Properties predicted by machine learning for possibly hypothetical materials (not calculations):

With ML-r2SCAN, we obtain for the (110) surface of YPt2AuO7 (space group P-1) an IP of 6.1 eV. Calculations on the Ta_K defect in KNaTa2O6 (space group Fm-3m) with ML-r2SCAN with HSE06 band edges (remark: further charges may be stable) yield a (0/1-) level relative to the valence band maximum of 3.9 eV.